crystal & symmetry & case & theory & remark & result \\
\hline
Se$_{64}$As$_{26}$Ga$_{10}$ glass & - & - & ML-HSE06 & a learned potential made the glass & predicted band gap excluding tail states 2.07 eV \\
Zn$_{6}$Co$_{2}$Ni$_{5}$Pt$_{2}$ & P321, No. 150 & - & ML-HSE06 & - & predicted E$_{g}$ 0.00 eV \\
TiO$_{2}$-Nb$_{2}$O$_{5}$-Bi$_{2}$O$_{3}$ glass (molar ratio 67.5:21.9:10.6) & - & - & ML-r2SCAN+rVV10 & a learned potential made the glass & tensile modulus 91 GPa \\
ScOI & Pmmn, No. 59 & - & ML-HSE06 & - & high-frequency dielectric constant 4.15 \\
InAlAs (87.5% In)/In$_{0.3125}$Ga$_{0.6875}$As$_{0.9375}$P$_{0.0625}$ heterojunction, pseudomorphic on In$_{0.8125}$Ga$_{0.1875}$P(001) & - & - & ML-HSE06 + spin-orbit coupling & this method failed a lab check & barrier height for holes going from the first layer to the second layer 0.11 eV \\
BeSiS$_{3}$ & P4$_{2}$/mnm, No. 136 & temperature: 300 & ML-r2SCAN+rVV10 & - & Tr(κ$_{L}$)/3 of the isotopically pure material at 300 K (BTE, r2SCAN functional) 18.1 W m⁻¹ K⁻¹ \\
Y$_{6}$TiAl$_{16}$NiPd$_{7}$ & P$\bar{3}$m1, No. 164 & - & ML-r2SCAN & - & intraband plasma frequency 2.92 eV \\
palladium containing dissolved bismuth at 750 kelvin & - & - & ML-r2SCAN & - & grain boundary segregation free energy -0.39 eV \\
orthorhombic Te$_{2}$SO$_{7}$(010)/rhombohedral Ca$_{2}$PI(10$\bar{1}$4) & - & - & ML-r2SCAN+rVV10 with HSE06 band edges & - & barrier height for holes going from the film to the substrate -4.15 eV \\
β-Al$_{0.25}$In$_{0.5}$Ga$_{1.25}$O$_{3}$/β-(Al$_{0.75}$In$_{0.25}$)$_{2}$O$_{3}$ heterojunction, pseudomorphic on β-Al$_{1.25}$In$_{0.5}$Ga$_{0.25}$O$_{3}$(001) & - & - & an ML model of a dielectric-dependent hybrid + spin-orbit coupling & this method failed a lab check & barrier height for holes going from the first layer to the second layer 0.46 eV \\
Ca4Hf3TiN8 & R3m & - & ML-r2SCAN, without spin-orbit coupling, over all directions & - & m$_{e}$* 0.38 m0 \\
ScCr$_{2}$In$_{3}$P$_{4}$O$_{22}$ & Pnma, No. 62 & calculated at 300 K & ML-r2SCAN & - & κ$_{L}$ (isotopically pure) 1.61 W m⁻¹ K⁻¹ \\
H$_{21}$C$_{17}$S$_{5}$NO$_{5}$ & C2/c, No. 15 & - & ML-r2SCAN+rVV10 & - & m$_{e}$* 7.6 m0 \\
orthorhombic Ni$_{3}$(AsO$_{4}$)$_{2}$(110) surface & - & - & ML-r2SCAN & - & ionization potential 7.02 eV \\
Fe$_{3}$SiPd$_{2}$Se$_{3}$ & P2$_{1}$3, No. 198 & - & ML-r2SCAN & - & room-temperature resistivity 115 μΩ-cm \\
tetragonal YB$_{4}$(001) on a cubic TaN(100) substrate & - & - & ML-r2SCAN+rVV10 & this method failed a lab check & work of separation (WoS) 2.95 J/m² \\
BaCa$_{2}$Y$_{4}$Zn$_{2}$Rh$_{8}$ & P4/mmm, No. 123 & - & ML-r2SCAN & - & formation energy from the elements -0.60 eV per atom \\
clinohedrite (CaZnSiO$_{4}$·H$_{2}$O) & - & (010)-oriented surface, from the bulk band edges & ML-HSE06 & - & ionization potential 7.42 eV \\
CaLa2ZrS6 & C2/m & neutral S vacancy, S-rich & ML-r2SCAN & - & E$_{form}$ 4.32 eV \\
I-4 ZnGa2S4(100) on F-43m AlP(100) & - & - & ML-r2SCAN+rVV10 with HSE06 band edges & - & barrier height for holes going from the film to the substrate -0.25 eV \\
CoSnF4 & P2/c & - & ML-r2SCAN+U+rVV10 & - & predicted E$_{g}$ 3.41 eV \\
LiGeSbSe$_{3}$ & P3m1, No. 156 & $\mathrm{Se_{Ge}}$, under the most favorable growth conditions for the defect & ML-r2SCAN with HSE06 band edges & further charges may be stable & defect formation enthalpy with the Fermi energy at midgap 0.95 eV \\
NbVO$_{5}$ & P2$_{1}$/c, No. 14 & - & ML-r2SCAN & - & high-frequency dielectric constant 4.85 \\
ordered Rb$_{0.5}$K$_{0.5}$AgS & P4mm, No. 99 & - & ML-r2SCAN+rVV10 & - & predicted E$_{g}$ 1.25 eV \\